Ag(111)/ML HfS₂ contact
functional: ML-r2SCAN+rVV10
rigid work of separation: 0.74 J/m^2

BaGa (space group Pm3̄m, #221), (110) surface plane
functional: ML-r2SCAN
DFT-r2SCAN CO adsorption energy: -0.89 eV

In0.1875Al0.8125As/AlAs on In0.4375Al0.5625P(001)
functional: ML-HSE06+SOC
remark: this method failed a lab check
CBO (AlAs relative to In₀.₁₈₇₅Al₀.₈₁₂₅As): -0.05 eV

orthorhombic KCuO₂(010) with a bcc Cr(100) overlayer
functional: ML-r2SCAN+rVV10 with HSE06 band edges
remark: this method failed a lab check
Schottky barrier Φ_n: 0.67 eV